## Cu4CaGe12 (Im-3, #204)
ML-r²SCAN results
formation energy with spin-orbit coupling: 0.00 eV/atom